Surrogate-model predictions

estimated r²SCAN+rVV10 gives YbSi₂(11-20) (P6/mmm) grown on Ir₄Si₅(10-1) (P2₁/m) an ideal work of separation (W_sep) of 2.36 J m⁻².
estimated r²SCAN+rVV10 predicts that BaO₂(001) (I4/mmm) grown on BaMg₂As₂(0001) (P-3m1) has an ideal work of separation (W_sep) of 0.83 J m⁻².
estimated r²SCAN+rVV10 predicts that Pt₂B(0001) (P6₃/mmc) grown on ZrO₂(210) (Pca2₁) (remark: this method failed a lab check: work of separation) has an ideal work of separation (W_sep) of 1.42 J m⁻².
estimated r²SCAN+rVV10 predicts that AcH₂(110) (Fm-3m) grown on K₃Sb(10-10) (P6₃/mmc) (remark: this method failed a lab check: work of separation) has an ideal work of separation (W_sep) of 0.49 J m⁻².
estimated r²SCAN+rVV10 gives Pm-3m LuMg(100) on Fm-3m PbSe(100) (remark: this method failed a lab check: work of separation) an ideal work of separation (W_sep) of 2.51 J m⁻².
estimated r²SCAN+rVV10 predicts that TaN(11-20) (P-6m2) grown on Cu₂CdGeSe₄(103) (I-42m) (remark: this method failed a lab check: work of separation) has an ideal work of separation (W_sep) of 2.2 J m⁻².
estimated r²SCAN+rVV10 predicts that HoHg(100) (Pm-3m) grown on LiGa(111) (Fd-3m) has an ideal work of separation (W_sep) of 1.81 J m⁻².
estimated r²SCAN+rVV10 predicts that Fm-3m Cu(111) on P63/mmc PdTe(10-11) has an ideal work of separation (W_sep) of 1.95 J m⁻².
estimated r²SCAN+rVV10 gives Ir₂P(110) (Fm-3m) grown on KHoS₂(10-14) (R-3m) (remark: this method failed a lab check: work of separation) an ideal work of separation (W_sep) of 1.4 J m⁻².
estimated r²SCAN+rVV10 predicts that Cr₂AlC(0001) (P6₃/mmc) grown on SeO₂(100) (P4₂/mbc) (remark: this method failed a lab check: work of separation) has an ideal work of separation (W_sep) of 2.92 J m⁻².
estimated r²SCAN+rVV10 predicts that CaSO₄(100) (Cmcm) grown on HoNiSb(110) (F-43m) has an ideal work of separation (W_sep) of 0.93 J m⁻².
estimated r²SCAN+rVV10 predicts that Nb₄N₅(100) (I4/m) grown on P(010) (Cmce) (remark: this method failed a lab check: work of separation) has an ideal work of separation (W_sep) of 1.05 J m⁻².
estimated r²SCAN+rVV10 predicts that the Ni(111)–TiB(101) interface (remark: this method has passed no lab check, and failed one on pairs that react) has a separation work of 4.03 J m⁻².
estimated r²SCAN+rVV10 predicts that I41md TaP(103) on Pm-3m HoMg(110) has an ideal work of separation (W_sep) of 2.72 J m⁻².
estimated r²SCAN+rVV10 predicts that HfSe₃(001) (P2₁/m) grown on Cu₂WS₄(001) (I-42m) has an ideal work of separation (W_sep) of 0.24 J m⁻².
estimated r²SCAN+rVV10 gives Co(100) (Fm-3m) grown on Mo₃Te₄(01-12) (R-3) an ideal work of separation (W_sep) of 1.31 J m⁻².
estimated r²SCAN+rVV10 predicts that Ti₅Si₃(10-10) (P6₃/mcm) grown on Ta₃Al₂C(100) (P4₁32) has an ideal work of separation (W_sep) of 4.1 J m⁻².
estimated r²SCAN+rVV10 gives Cu₃Al(100) (Pmmn) grown on Cs(110) (Im-3m) an ideal work of separation (W_sep) of 0.97 J m⁻².
estimated r²SCAN+rVV10 gives BaAg₅(10-10) (P6/mmm) grown on LaSe(100) (Fm-3m) an ideal work of separation (W_sep) of 1.06 J m⁻².
estimated r²SCAN+rVV10 predicts that Ti₆O(0001) (P-31c) grown on PdAs₂(100) (Pa-3) has an ideal work of separation (W_sep) of 3.69 J m⁻².
estimated r²SCAN+rVV10 gives YMg(100) (Pm-3m) grown on YIr₂(100) (Fd-3m) an ideal work of separation (W_sep) of 3.87 J m⁻².
estimated r²SCAN+rVV10 gives C(100) (Fd-3m) grown on CsPbBr₃(110) (Pm-3m) an ideal work of separation (W_sep) of 0.65 J m⁻².
estimated r²SCAN+rVV10 predicts that R-3 Ba2BiSbO6(10-14) on F-43m BeS(110) has an ideal work of separation (W_sep) of 1.71 J m⁻².
estimated r²SCAN+rVV10 gives RuS₂(100) (Pa-3) grown on SrO(100) (Fm-3m) an ideal work of separation (W_sep) of 0.62 J m⁻².
estimated r²SCAN+rVV10 gives Pb₂O₃(100) (P2₁/c) grown on YScO₃(100) (Pnma) an ideal work of separation (W_sep) of 1.02 J m⁻².
estimated r²SCAN+rVV10 gives PbTiO₃(100) (P4mm) grown on SrZn₂As₂(10-11) (P-3m1) an ideal work of separation (W_sep) of 1.22 J m⁻².
estimated r²SCAN+rVV10 gives Cmcm Nb2B3(010) on F-43m HfPdSn(100) (remark: this method failed a lab check: work of separation) an ideal work of separation (W_sep) of 3.1 J m⁻².
estimated r²SCAN+rVV10 predicts that Pm-3m Po(100) on P6322 Ni3N(0001) has an ideal work of separation (W_sep) of 2.23 J m⁻².
estimated r²SCAN+rVV10 gives P42/mnm CrO2(101) on Fm-3m Co2MnAl(111) an ideal work of separation (W_sep) of 3.55 J m⁻².
estimated r²SCAN+rVV10 predicts that HoN(100) (Fm-3m) grown on ZnSe(100) (F-43m) has an ideal work of separation (W_sep) of 1.04 J m⁻².
estimated r²SCAN+rVV10 gives Ni₃Sn₄(100) (C2/m) grown on AgScSe₂(10-14) (P-3m1) (remark: this method failed a lab check: work of separation) an ideal work of separation (W_sep) of 1.7 J m⁻².
estimated r²SCAN+rVV10 predicts that HfGe₂(010) (Cmcm) grown on Ta₂O₅(110) (C2/c) (remark: this method failed a lab check: work of separation) has an ideal work of separation (W_sep) of 1.67 J m⁻².